Machine-learning estimates, not calculations

[ML-estimated hybrid DFT (HSE06)] alpha-Ge, (In(Ge) + Zn(Ge)) complex: binding energy (positive if they attract) (In_Ge(-1) + Zn_Ge(-2) + h⁺ → In_Ge–Zn_Ge(-2)) = -0.27 eV
[estimated hybrid DFT (HSE06)] monoclinic HfO₂, (Y(Hf) + Va(Hf)) complex: binding energy (positive if they attract) (Y_Hf(-1) + v_Hf(+1) → Y_Hf–v_Hf(0)) = 0.67 eV
[ML-estimated hybrid DFT (HSE06)] anatase O₂Ti (I4₁/amd, #141), (F(O) + Oᵢ) complex: binding energy (positive if they attract) (F_O(+1) + O_i(0) → F_O–O_i(+1)) = 0.12 eV
[ML-hybrid DFT (HSE06)] zinc-blende InP (F4̄3m, #216), (As(In) + Oᵢ) complex: binding energy (positive if they attract) (As_In(+1) + O_i(0) → As_In–O_i(+1)) = 0.32 eV
[ML-estimated hybrid DFT (HSE06)] diamond cubic Si, (Pd(Si) + Mnᵢ) complex: binding energy (positive if they attract) (Pd_Si(-1) + Mn_i(0) → Pd_Si–Mn_i(-1)) = 1.43 eV
[ML-estimated hybrid DFT (HSE06)] 2H-WSe2 (P63/mmc), Sn on W's site next to a vacancy of W (remark: shallow levels aren't counted): transition level above valence band (-2/-3) = 1.27 eV
[ML-estimated DFT (r2SCAN)] CdTe (F-43m), Br migration by the interstitial mechanism, zinc-blende, charge -1: migration barrier = 0.9 eV
[surrogate DFT (r2SCAN)] β-Ga₂O₃, Mn diffusing interstitially, neutral charge state: migration barrier = 0.23 eV
[estimated DFT (r2SCAN)] ZrO2 (P21/c), Cl migration by the interstitial mechanism, monoclinic, charge +3: migration barrier = 2.11 eV
[ML-hybrid DFT (HSE06)] w-AlN, (Mn(Al) + Na(Al)) complex: binding energy (positive if they attract) (Mn_Al(0) + Na_Al(-2) → Mn_Al–Na_Al(-2)) = 0.4 eV
[surrogate DFT (r2SCAN)] ZrSiO4 (I41/amd), Y migration by the interstitial mechanism, zircon-type, charge +3: migration barrier = 0.69 eV
[ML-DFT (r2SCAN)] cuprite Cu₂O, K diffusing interstitially, 1+ charge state: migration barrier = 0.23 eV